Machine-learning estimates, not calculations

At the estimated r²SCAN+rVV10 level, a Lu(101̄0)/Si₂N₂O(110) stack (remark: this method failed a lab check: work of separation) shows an interfacial work of separation of 2.91 J/m².

At the estimated r²SCAN+rVV10 level, P-62m TaN(10-11) on P63/mcm Ti5Si3(10-10) shows an interfacial work of separation of 4 J/m².

At the estimated r²SCAN+rVV10 level, an InSiTe₃(0001)/Ge₄As₂Te₇(0001) stack shows an interfacial work of separation of 0.36 J/m².

At the estimated r²SCAN+rVV10 level, C-ended tungsten carbide-structured WC(0001) with an Al(001) overlayer (remark: this method has passed no lab check, and failed one on pairs that react) shows an interfacial work of separation of 5.71 J/m².

According to estimated r²SCAN+rVV10, a Mo₂B(101)/RbAgO(110) stack (remark: this method failed a lab check: work of separation) has an interfacial work of separation of 2 J/m².

According to estimated r²SCAN+rVV10, a ThNi₂(101̄0)/Nb₅Se₄(100) stack has an interfacial work of separation of 1.61 J/m².

According to estimated r²SCAN+rVV10, a Rh(100)/AlAs(111)A stack (remark: this method failed a lab check: work of separation) has an interfacial work of separation of 3.11 J/m².

At the estimated r²SCAN+rVV10 level, a Hf₅Si₃(0001)/Bi₂O₂S(021) stack (remark: this method failed a lab check: work of separation) shows an interfacial work of separation of 2.63 J/m².

At the estimated r²SCAN+rVV10 level, rock salt-structured NbN(001) with a Nb(110) overlayer (remark: this method has passed no lab check, and failed one on pairs that react) shows an interfacial work of separation of 3.09 J/m².

At the estimated r²SCAN+rVV10 level, a CaO₂H₂(0001)/Li₂CeP₂(0001) stack shows an interfacial work of separation of 0.52 J/m².

At the estimated r²SCAN+rVV10 level, a TaB₂(101̄1)/NiSb₂(010) stack shows an interfacial work of separation of 1.29 J/m².

At the estimated r²SCAN+rVV10 level, a CuAlSe₂(110)/CoF₂(100) stack shows an interfacial work of separation of 0.76 J/m².